Please note that all values here are machine-learned estimates of the indicated method's results, not actual calculations or measurements. Some random noise has been added.

Turning to a film of TiN(001) on Mo-terminated Mo₂B(001) (CuAl2 type) with 3.3 Al atoms per square nanometre at the interface (remark: this method has passed no lab check, and failed one on pairs that react), the surrogate r2SCAN+rVV10 work of separation amounts to 1.7 J/m^2.
Turning to Zn(0001)/NbB(111) (CrB type) with N at a dose of 7.3e14 cm^-2 between film and substrate (remark: not checked against measurements), the surrogate r²SCAN relaxed work of separation amounts to about 1.0 J/m^2.
Next is CoAl(110)/Ta-terminated TaN(10-11) (tungsten carbide structure) with C at an areal density of 11.1 nm^-2 between film and substrate (remark: not checked against measurements), where surrogate r²SCAN puts the work of separation (relaxed, with the impurity staying on whichever surface gives the lower energy) at 3.2 J/m^2.
The entry for a layer of Zn(0001) on a substrate of TiSi₂(001) (C49 structure) with 12.7 H atoms per square nanometre sandwiched between them (remark: not checked against measurements) records the surrogate r²SCAN work of separation after relaxation as about 0.37 J/m^2.
We report the surrogate r2SCAN+rVV10 interfacial work of separation (both surfaces relaxed, impurity retained by the one that binds it more strongly) for Pd(111) on PtCoO₂(01-12) (delafossite type) with C at 8.7 atoms per nm² where the two meet (remark: this method has passed no lab check, and failed one on pairs that react) as 2.1 J/m^2.
In surrogate r2SCAN+rVV10, the work of adhesion (energy per area to part the interface into relaxed surfaces, leaving the impurity where the energy is lower) associated with Cr(110) deposited over a sheet density of 4.2e14 B atoms per cm² on NbN(110) (rock salt type) (remark: this method has passed no lab check, and failed one on pairs that react) is 4.4 J/m^2.
When the Al(001)/TiSi₂(001) (C49 structure) interface with 3.2 C atoms per square nanometre (remark: not checked against measurements) is treated with surrogate r²SCAN, the work of separation (relaxed separated slabs minus the joined interface, per unit area, with the impurity on its preferred side) is about 1.9 J/m^2.
Going by surrogate r²SCAN, the work of separation (relaxed separated slabs minus the joined interface, per unit area, with the impurity on its preferred side) for a layer of Cd(0001) on a substrate of LiTaO₃(11-20) (lithium niobate type) with Cl at 0.73 monolayer coverage sandwiched between them (remark: not checked against measurements) should be 0.7 J/m^2.
The film-substrate work of separation (including relaxation, with the impurity remaining on the surface where it is more stable) for the Nb(110)/ZrO₂(210) (polar orthorhombic hafnia structure) interface with 2.6e14 atoms/cm² of Si (remark: not checked against measurements), according to surrogate r²SCAN, is 1.2 J/m^2.
The surrogate r2SCAN+rVV10 result for the relaxed work of separation (cost per unit area of detaching the film, with the impurity on the more favourable face) of AgMg(110) deposited over 8.4 atoms/nm² of S on ScB₂(10-11) (aluminium diboride type) (remark: this method has passed no lab check, and failed one on pairs that react) is 1.2 J/m^2.
With the surrogate r2SCAN+rVV10 functional, the relaxed work of adhesion for an overlayer of Bi(0001) on CoSi₂(111) (fluorite type) with 13.9 atoms/nm² of Al at the buried interface (remark: this method has passed no lab check, and failed one on pairs that react) works out to 1.2 J/m^2.
For a system consisting of Nb₂C(0001) (anti-CdI2 type) covered first with 0.42 ML of N and then with W(110) (remark: not checked against measurements), the surrogate r²SCAN relaxed work of separation (impurity left on the energetically preferred surface) is 4.09 J/m^2.
For a layer of TiAl(101) on a substrate of La₂SiO₅(-101) (X1 oxyorthosilicate type) with Ti at 0.90 monolayer coverage sandwiched between them (remark: not checked against measurements), the surrogate r²SCAN relaxed work of separation (impurity left on the energetically preferred surface) is about 1.3 J/m^2.
